These notes report only estimates from a machine-learned model of what the named methods would give, not calculations or measurements. Some random noise has been added.

The ML-predicted r2SCAN+rVV10 value of the relaxed adhesion energy (work per area to split the interface, minimized over which surface keeps the impurity) for Ru(0001) deposited over 1.3e15 atoms/cm² of H on rutile-type OsO2(110) (remark: this method has passed no lab check, and failed one on pairs that react) is about 1.6 J/m2.
What does ML-predicted r2SCAN give for the relaxed adhesion energy (work per area to split the interface, minimized over which surface keeps the impurity) of Sb(0001)/wurtzite-type AlN(11-20) with S at an areal density of 4.7 nm^-2 between film and substrate (remark: not checked against measurements)? 0.0 J/m².
ML-predicted r2SCAN predicts the relaxed work of separation for the Pt3Sn(111)/MgF2(101) (rutile structure) interface with 3.0 atoms of H per square nanometre (remark: not checked against measurements) to be 0.1 J/m².
For rock salt-type TaN(110) coated with Co(0001), with 1.3e15 H atoms per square centimetre at the boundary (remark: this method has passed no lab check, and failed one on pairs that react), we find the ML-predicted r2SCAN+rVV10 interfacial work of separation to be 2.56 J/m².
[ML-predicted r2SCAN] The interfacial work of separation (both surfaces relaxed, impurity retained by the one that binds it more strongly) for Sc2O3(110) (bixbyite structure) covered first with Cl at a dose of 7.3e14 cm^-2 and then with Fe(110) (remark: not checked against measurements) is about 0.09 J/m2.
ML-predicted r2SCAN+rVV10 | TiN(001)/Ta-ended 211 MAX-type Ta2AlC(0001) with Si impurities at 1.4e15 cm⁻² between film and substrate (remark: this method has passed no lab check, and failed one on pairs that react) | work of separation after relaxation | 1.25 J/m2
For Mo-ended CuAl2-type Mo2B(001) covered first with 11.4 atoms/nm² of Mg and then with Mo(110) (remark: this method has passed no lab check, and failed one on pairs that react), the separation energy per unit area (after relaxation, impurity kept on the side that minimizes the energy) expected from ML-predicted r2SCAN+rVV10 is 3.27 J/m2.
The table lists the ML-predicted r2SCAN+rVV10 interfacial work of separation (both surfaces relaxed, impurity retained by the one that binds it more strongly) for V(110) on Zr-ended 211 MAX-type Zr2SnC(0001) with Cl at a coverage of 0.56 ML between them (remark: this method has passed no lab check, and failed one on pairs that react) as 0.58 J/m².
Using ML-predicted r2SCAN, we find that the relaxed film-substrate work of separation for Fe(110) on Al-ended γ-LiAlO2-type LiAlO2(101) with 12.0 atoms/nm² of Mn where the two meet (remark: not checked against measurements) is about 1.72 J/m².
